# Learned estimates of DFT results for possibly hypothetical materials

crystal & theory & estimated band gap of In$_{0.125}$Al$_{0.8125}$Ga$_{0.0625}$As$_{0.5}$Sb$_{0.5}$ [eV] \\
\hline
In$_{0.625}$Ga$_{0.375}$As$_{0.0625}$P$_{0.9375}$/In$_{0.125}$Al$_{0.8125}$Ga$_{0.0625}$As$_{0.5}$Sb$_{0.5}$ interface (substrate: GaAs$_{0.75}$Sb$_{0.25}$(001)) & ML-HSE06 + spin-orbit coupling & 1.28 \\